Estimated by a model fitted to DFT

Crystal  Method  Remark  Work of separation W$_{sep}$ [J m⁻²]
hexagonal TaSi$_{2}$(0001) grown on rhombohedral AlF$_{3}$(0001)  surrogate r2SCAN+rVV10  this method failed a lab check: work of separation  0.9
cubic SrTl(100) grown on tetragonal CoSn$_{2}$(101)  surrogate r2SCAN+rVV10  -  1.6
Cu(111) deposited on ilmenite-type ZnTiO$_{3}$(10−14)  surrogate r2SCAN+rVV10  this method failed a lab check: a work of adhesion's change between two substrates  1.1
trigonal La$_{2}$O$_{2}$S(01-11) grown on rhombohedral Sr$_{2}$NI(10-11)  surrogate r2SCAN+rVV10  -  0.5
tetragonal Ag$_{2}$BaGeS$_{4}$(110) grown on trigonal MgI$_{2}$(0001)  surrogate r2SCAN+rVV10  -  0.3
monoclinic Ni$_{3}$Sn$_{4}$(001) grown on cubic Rb$_{2}$TeCl$_{6}$(110)  surrogate r2SCAN+rVV10  this method failed a lab check: work of separation  0.4
Fm-3m Co(111) on F-43m TiPtGe(110)  surrogate r2SCAN+rVV10  this method failed a lab check: work of separation  4
Ag(001) deposited on fluorite-type CdF$_{2}$(110)  surrogate r2SCAN+rVV10  this method failed a lab check: a work of adhesion's change between two substrates  0.9
face-centered cubic Pd(111) grown on L12 NbRh$_{3}$(100)  surrogate r2SCAN+rVV10  -  5.1
P-62m Pt2Ge(11-21) on Fm-3m K2Te(111)  surrogate r2SCAN+rVV10  this method failed a lab check: work of separation  0.6
Fm-3m VN(100) on P-6m2 TaN(10-10)  surrogate r2SCAN+rVV10  -  3.2
orthorhombic NiGe(101) grown on rhombohedral RbDyO$_{2}$(10-14)  surrogate r2SCAN+rVV10  this method failed a lab check: work of separation  1.4